These calculated values have been blurred a little, so none is exact

Calculations on Cl(i)(-1) in GeO2 [P3121] (α-quartz) with approximate r2SCAN yield a hopping barrier for long-range diffusion (along [0 0 1]) of 0.13 eV.

With approximate HSE06, we obtain for Ca in place of one Zr atom paired with Ge replacing a Zr atom in monoclinic ZrO2 a -2/-4 ionization level above the VBM of 4.36 eV.